Properties predicted by machine learning for known or invented materials (not calculations):

Cu2 Pr1 Sn2 (space group P4/nmm), (001)-oriented surface | an ML model of the study of adsorption in HSE06+D4 (starting from r2SCAN's structures) | H* adsorption energy ΔE_ads (hybrid DFT, HSE06+D4) -0.44 eV
Ag9 As7 Mn3 Pr2 (space group P-6), (21-31)-oriented surface | an ML model of the study of adsorption in HSE06 (starting from r2SCAN's structures) | DFT-HSE06 adsorption energy of atomic chlorine -1.53 eV
amorphous Mg63Si37 oxynitride with 20% N | ML-HSE06 (remark: a learned potential made the glass) | estimated electronic gap counting tail states 4.10 eV
NaFe(TeO4)F (space group P-3m1) | ML-HSE06 | high-frequency dielectric constant 3.03
Mg2 Pd5 Pt1 (space group Pbam) | ML-r2SCAN | estimated E_g 0.00 eV
In24GaAl7P32 (space group P-43m), Ga vacancy, in the growth that favours it most | ML-r2SCAN with HSE06 band edges (remark: further charges may be stable) | defect formation energy E^f for a mid-gap Fermi level 2.78 eV
fcc Ag (111)/orthorhombic SrSi6N8 (010) interface | ML-r2SCAN+rVV10 (remark: this method failed a lab check) | interface separation energy 1.31 J/m^2
tetragonal ZnSnP2 (110) with a tetragonal AlInP2 (001) [zincblende (100)] overlayer | ML-r2SCAN+rVV10 with HSE06 band edges | valence band step from the substrate to the film -0.36 eV
Ca1 Fe4 O6 (space group Cmcm) | ML-r2SCAN+U (remark: without LO-TO splitting) | highest-frequency Γ mode without LO–TO splitting 644 1/cm
La15Y10Sc5Ge18 (space group I4/mmm) | ML-r2SCAN | plasma frequency 1.56 eV
cobalt (Co) (space group Im-3m), isolated Fe solute atom | ML-r2SCAN | solution energy relative to the elemental solute 0.01 eV
Ga1 Pd3 Sr2 Zn4 (space group P-4m2) | ML-r2SCAN | compression modulus 74 GPa
tetragonal BiOBr (001)/rhombohedral La4Ti3O12 (10-14) interface | ML-r2SCAN+rVV10 (remark: this method failed a lab check) | interface separation energy 0.36 J/m^2
Zr2CS (space group P63/mmc), (0001) surface | ML-RPBE | RPBE-calculated oxygen adsorption energy ΔE_O* -2.16 eV
K2Zn2Mo3O12 (space group P21/c), (001) surface | an ML model of the study of adsorption in HSE06 (starting from r2SCAN's structures) | DFT-HSE06 adsorption energy of atomic hydrogen 0.49 eV
Mg1 Se2 Zn1 (space group Pmn2_1), Y_Mg | an ML model of the study of a defect (r2SCAN+rVV10, against HSE06's band edges, with one trapped carrier's self-interaction removed) (remark: further charges may be stable) | defect formation enthalpy at mid-gap E_F under the growth conditions most favourable to the defect 0.59 eV
film of Sb (0001) on Ti-terminated Ti5Si3 (0001) | ML-r2SCAN+rVV10 (remark: this method failed a lab check) | work of interfacial separation per unit area 1.94 J/m^2
In1 N6 Y5 (space group C2/m), Y_i, growth conditions giving the lowest defect formation energy | ML-r2SCAN with HSE06 band edges (remark: further charges may be stable) | defect formation energy E^f for a mid-gap Fermi level 5.37 eV
a-Ge20In13Se39Sn28 | ML-r2SCAN with HSE06's shift (remark: a learned potential made the glass; this method failed a lab check) | estimated Tauc gap 0.46 eV
Al5 Cu5 Y2 (space group Pmmm) | ML-r2SCAN | estimated E_g 0.00 eV
ScRhPdPt (space group Pm) | ML-r2SCAN | plasma frequency 4.75 eV
platinum dibismuthide (PtBi2) (space group P-3m1), (0001)-oriented surface | ML-RPBE | E_ads of COOH (RPBE) 0.45 eV
Al1 Ca1 Mg1 N4 P1 (space group I-4), P–N antisite pair, charge: 0 | ML-r2SCAN | close anti-site pair energy 4.57 eV
Ba9 La2 S12 (space group C2/m) | ML-r2SCAN+rVV10 | direction-averaged phonon thermal conductivity of the isotopically pure crystal at 300 K from the Boltzmann transport equation with r2SCAN 3.6 W/m·K
Cl1 In1 S4 Sb2 (space group C2/m), O_Cl | ML-HSE06 (remark: further charges may be stable) | (0/−1) charge transition level above the VBM 0.07 eV
tetragonal Sn (101)/orthorhombic PbZrO3 (011) interface | ML-r2SCAN+rVV10 (remark: this method failed a lab check) | interface separation energy 0.68 J/m^2
O9 Sb2 Sr2 V1 (space group Cc) | ML-r2SCAN+U | electron effective mass 2.56 m0
Cu1 In4 Ir1 Sr2 (space group P6_3/mmc) | ML-r2SCAN | formation energy -0.42 eV per atom
Sn (101)/WSi2N4 monolayer | ML-r2SCAN+rVV10 with HSE06 band edges (remark: this method failed a lab check) | Schottky barrier to the conduction band 1.09 eV
Rb2MoCl6 (space group C2/m), (20-1) surface, from the bulk band edges | ML-HSE06 | VBM depth below vacuum 6.69 eV
Cu2 Hf1 I6 (space group C2/m), (31-1)-oriented surface | ML-r2SCAN+rVV10 | VBM depth below vacuum 5.64 eV
a-Sb3Se50Ta30Te17 | ML-r2SCAN (remark: a learned potential made the glass) | static dielectric constant 18.8